a-InGeAsTe (atomic ratio In:Ge:As:Te = 14:11:39:36) was studied in ML-r2SCAN with HSE06's shift (remark: a learned potential made the glass; this method failed a lab check), where its predicted band gap energy by the Tauc method equals 0.6 eV.

Within ML-r2SCAN with HSE06's shift, amorphous Ca45Hf31Cu24 oxide (remark: a learned potential made the glass; this method failed a lab check) is found to have a predicted band gap energy by the Tauc method of 4.3 eV.

Within ML-r2SCAN with HSE06's shift, a-BaAgSiS (atomic ratio Ba:Ag:Si:S = 40:12:9:39) (remark: a learned potential made the glass; this method failed a lab check) is found to have a predicted band gap energy by the Tauc method of 2.2 eV.

amorphous Zr68Sr25Ta7 oxide was studied in ML-r2SCAN with HSE06's shift (remark: a learned potential made the glass; this method failed a lab check), where its predicted band gap energy by the Tauc method equals 5.2 eV.

Within ML-r2SCAN with HSE06's shift, a-Si18Al16.6Mg2.2O63.2 (remark: a learned potential made the glass; this method failed a lab check) is found to have a predicted band gap energy by the Tauc method of 6.2 eV.

amorphous La20Sn80 was studied in ML-r2SCAN with HSE06's shift (remark: a learned potential made the glass; this method failed a lab check), where its predicted band gap energy by the Tauc method equals 1.3 eV.

Within ML-r2SCAN with HSE06's shift, a-Hf21.3Si9.5Al3O66.2 (remark: a learned potential made the glass; this method failed a lab check) is found to have a predicted band gap energy by the Tauc method of 5.8 eV.

Within ML-r2SCAN with HSE06's shift, a-Al26.8Ge11O62.2 (remark: a learned potential made the glass; this method failed a lab check) is found to have a predicted band gap energy by the Tauc method of 4.7 eV.

Within ML-r2SCAN with HSE06's shift, a-La26.4Zr10Si3.6O46.9N13.2 (remark: a learned potential made the glass; this method failed a lab check) is found to have a predicted band gap energy by the Tauc method of 3.5 eV.

a-GeTeSe (atomic ratio Ge:Te:Se = 9:84:7) was studied in ML-r2SCAN with HSE06's shift (remark: a learned potential made the glass; this method failed a lab check), where its predicted band gap energy by the Tauc method equals 0.6 eV.

a-B28.2Al17.3O27.3N27.3 was studied in ML-r2SCAN with HSE06's shift (remark: a learned potential made the glass; this method failed a lab check), where its predicted band gap energy by the Tauc method equals 4.9 eV.

amorphous Ti57Zr43 oxide was studied in ML-r2SCAN with HSE06's shift (remark: a learned potential made the glass; this method failed a lab check), where its predicted band gap energy by the Tauc method equals 4.2 eV.

Within ML-r2SCAN with HSE06's shift, a-Ta26Pb4.6O69.5 (remark: a learned potential made the glass; this method failed a lab check) is found to have a predicted band gap energy by the Tauc method of 4.4 eV.

Within ML-r2SCAN with HSE06's shift, amorphous Mo oxynitride with 15% N (remark: a learned potential made the glass; this method failed a lab check) is found to have a predicted band gap energy by the Tauc method of 3.4 eV.

Within ML-r2SCAN with HSE06's shift, a-Zr36.9B2.8O24.7N35.6 (remark: a learned potential made the glass; this method failed a lab check) is found to have a predicted band gap energy by the Tauc method of 2.9 eV.

amorphous Si83Al10B7 oxynitride with 41% N was studied in ML-r2SCAN with HSE06's shift (remark: a learned potential made the glass; this method failed a lab check), where its predicted band gap energy by the Tauc method equals 5.3 eV.

Sn23Te4Se51S22 glass was studied in ML-r2SCAN with HSE06's shift (remark: a learned potential made the glass; this method failed a lab check), where its predicted band gap energy by the Tauc method equals 1.3 eV.

a-Nb13.5Hf9.6Ta6.9O70.1 was studied in ML-r2SCAN with HSE06's shift (remark: a learned potential made the glass; this method failed a lab check), where its predicted band gap energy by the Tauc method equals 4.3 eV.

Within ML-r2SCAN with HSE06's shift, a-Si19.3P14.5B3.3O28.9N33.9 (remark: a learned potential made the glass; this method failed a lab check) is found to have a predicted band gap energy by the Tauc method of 5.0 eV.

a-Si34.6Al4.7O29.8N31 was studied in ML-r2SCAN with HSE06's shift (remark: a learned potential made the glass; this method failed a lab check), where its predicted band gap energy by the Tauc method equals 5.2 eV.

Within ML-r2SCAN with HSE06's shift, a-Hf16Y8.5Zr6.4Al4.6O64.5 (remark: a learned potential made the glass; this method failed a lab check) is found to have a predicted band gap energy by the Tauc method of 5.4 eV.

Within ML-r2SCAN with HSE06's shift, a-Hf30.7Al12.5O9.6N47.1 (remark: a learned potential made the glass; this method failed a lab check) is found to have a predicted band gap energy by the Tauc method of 3.0 eV.

amorphous Ge13Te58S29 was studied in ML-r2SCAN with HSE06's shift (remark: a learned potential made the glass; this method failed a lab check), where its predicted band gap energy by the Tauc method equals 0.7 eV.

amorphous In43B24Si20Sn13 oxide was studied in ML-r2SCAN with HSE06's shift (remark: a learned potential made the glass; this method failed a lab check), where its predicted band gap energy by the Tauc method equals 3.3 eV.

amorphous Ge18As4Se62Te16 was studied in ML-r2SCAN with HSE06's shift (remark: a learned potential made the glass; this method failed a lab check), where its predicted band gap energy by the Tauc method equals 1.4 eV.

Within ML-r2SCAN with HSE06's shift, amorphous Hf50Si28N22 oxide (remark: a learned potential made the glass; this method failed a lab check) is found to have a predicted band gap energy by the Tauc method of 4.7 eV.

Within ML-r2SCAN with HSE06's shift, amorphous Si63Y24Zr13 oxynitride with 19% N (remark: a learned potential made the glass; this method failed a lab check) is found to have a predicted band gap energy by the Tauc method of 4.6 eV.

a-InGeSbSe (atomic ratio In:Ge:Sb:Se = 23:39:8:30) was studied in ML-r2SCAN with HSE06's shift (remark: a learned potential made the glass; this method failed a lab check), where its predicted band gap energy by the Tauc method equals 0.3 eV.

a-La21.1Ti8.6Sc5.8Zn3.5O61 was studied in ML-r2SCAN with HSE06's shift (remark: a learned potential made the glass; this method failed a lab check), where its predicted band gap energy by the Tauc method equals 4.7 eV.

Within ML-r2SCAN with HSE06's shift, a-MgSeS (atomic ratio Mg:Se:S = 33:31:36) (remark: a learned potential made the glass; this method failed a lab check) is found to have a predicted band gap energy by the Tauc method of 2.8 eV.

Within ML-r2SCAN with HSE06's shift, a-SnTeSe (atomic ratio Sn:Te:Se = 26:44:30) (remark: a learned potential made the glass; this method failed a lab check) is found to have a predicted band gap energy by the Tauc method of 0.6 eV.

a-Ti17.7Ge15.7O66.7 was studied in ML-r2SCAN with HSE06's shift (remark: a learned potential made the glass; this method failed a lab check), where its predicted band gap energy by the Tauc method equals 4.4 eV.